{"formula": "USi6O11", "sg": "P21/c", "case": "O self-interstitial", "xc": "ML-HSE06", "remark": "further charges may be stable", "(+1/0) charge transition level above the VBM [eV]": 0.52}
{"formula": "amorphous Hf0.9Pr0.1O1.95/4H-SiC stack", "xc": "ML-r²SCAN with hybrid band edges", "remark": "a learned potential made the glass; this method failed a lab check; 4f levels left out", "conduction-band offset ΔEc (Hf0.9Pr0.1O1.95 relative to 4H-SiC) [eV]": 0.81}
{"formula": "Ti3Cd2Ge4O16", "sg": "I41/amd", "xc": "ML-r2SCAN", "B0 [GPa]": 167}
{"formula": "Sr7FeCu9NiO18", "sg": "P-1", "xc": "ML-r²SCAN+U", "shear modulus [GPa]": 55}
{"formula": "CsCa6LaBi3P2", "sg": "C2/m", "xc": "ML-r²SCAN+rVV10", "heat of formation [eV atom⁻¹]": -1.10}
{"formula": "NaNbO3/LaGaO3 on Ba0.5Ca0.5Zr0.5Hf0.5O3(001)", "xc": "an ML model of a dielectric-dependent hybrid+SOC", "remark": "this method failed a lab check", "valence-band edge of NaNbO3 above that of LaGaO3 [eV]": 0.28}
{"formula": "BaZn2As2", "sg": "P-3m1", "case": "(0001) facet, from the bulk band edges", "xc": "ML-r2SCAN", "ionization potential [eV]": 4.63}
{"formula": "Ti2RhCu2", "sg": "P4/nmm", "case": "(110) facet", "xc": "ML-r2SCAN", "F adsorption energy (r2SCAN) [eV]": -2.37}
{"formula": "BaNd2P2H12Te", "sg": "P21/m", "case": "(001) surface", "xc": "ML-r2SCAN", "surface energy γ [J m-2]": 0.23}
{"formula": "CeP2O7", "sg": "C2/c", "xc": "ML-r2SCAN", "valence-band hole effective mass [m_0]": 5.5}
{"formula": "Ag0.18Ga0.12Se0.7 glass", "xc": "ML-r²SCAN+rVV10", "remark": "a learned potential made the glass", "formation energy per atom (E_form) [eV atom⁻¹]": -0.13}
{"formula": "bilayer WSSe", "xc": "ML-r²SCAN+rVV10", "remark": "this method failed a lab check", "work of separation [J m-2]": 0.353}
{"formula": "MgHg2Cd2Se5", "sg": "I-4m2", "case": "(1110) facet, from the bulk band edges", "xc": "ML-HSE06", "ionization potential [eV]": 6.06}
{"formula": "ScAgS2", "sg": "P-3m1", "xc": "ML-r²SCAN+rVV10", "remark": "without LO-TO splitting", "ω_max(Γ) [cm-1]": 342}
{"formula": "InI(111) covered by LaBr3(10-10)", "xc": "ML-r²SCAN+rVV10", "remark": "this method failed a lab check", "work of separation [J m-2]": 0.22}
{"formula": "H10C3BrN9F3", "sg": "R-3m", "xc": "ML-HSE06", "predicted band gap [eV]": 3.56}
{"formula": "Tb2NiGa4Ge2", "sg": "I4/mmm", "xc": "ML-r2SCAN", "remark": "4f levels left out", "predicted band gap [eV]": 0.00}
{"formula": "Sr3Al2O6", "sg": "Pmc21", "case": "neutral O vacancy, O-rich", "xc": "ML-r2SCAN", "defect formation energy [eV]": 6.26}
{"formula": "PtFeB4", "sg": "Pbam", "xc": "ML-r2SCAN", "shear modulus [GPa]": 125}
{"formula": "CoSn2 in contact with ZnS(001)", "xc": "ML-r²SCAN with HSE06 band edges", "remark": "this method failed a lab check", "Schottky barrier height for electrons [eV]": 1.51}
{"formula": "Hf2ReRh", "sg": "P4/mmm", "xc": "ML-r2SCAN", "predicted band gap [eV]": 0.00}
{"formula": "CuMnVO4", "sg": "P-1", "case": "(1-10) facet", "xc": "an ML model of the study of adsorption in HSE06 (starting from r²SCAN+rVV10's structures)", "energy of adsorption of CO from the Heyd–Scuseria–Ernzerhof (HSE06) functional [eV]": -0.62}
{"formula": "Ra(IO3)2", "sg": "Fdd2", "xc": "ML-DD-r²SCANH with spin-orbit coupling", "predicted band gap [eV]": 6.53}
{"formula": "Sr12Mg2Ge3As16", "sg": "Pm", "xc": "ML-r²SCAN+rVV10", "B0 [GPa]": 46.8}
{"formula": "Na2TcPb", "sg": "P21/c", "xc": "ML-r2SCAN", "shear modulus [GPa]": 12.7}
{"formula": "La3GaO6", "sg": "Cmc21", "xc": "ML-HSE06 with spin-orbit coupling where it matters, over all directions", "conduction-band effective mass [m_0]": 0.70}
{"formula": "Mo3N4", "sg": "Cmmm", "xc": "ML-r2SCAN", "B0 [GPa]": 298}
{"formula": "GeP5Ru2O14", "sg": "I212121", "xc": "ML-r²SCAN, quasi-harmonic to first order", "direction-averaged linear expansion coefficient αL(300 K) computed with the r2SCAN functional [10⁻⁶/K]": 5.8}
{"formula": "Rb2Cr3ZrO12", "sg": "R-3m", "xc": "ML-r2SCAN", "valence-band hole effective mass [m_0]": 4.9}
{"formula": "Cs6Mg3Si5Ge", "sg": "P21", "xc": "ML-HSE06", "predicted band gap [eV]": 1.06}
{"formula": "Ba4TmAl2InO10", "sg": "Imma", "case": "at 300 K", "xc": "ML-r2SCAN", "isotopically pure lattice thermal conductivity [W/m·K]": 1.86}
{"formula": "LaZn5 in contact with CdSe(10-10)", "xc": "ML-r²SCAN with HSE06 band edges", "remark": "this method failed a lab check", "Schottky barrier height for electrons [eV]": -0.36}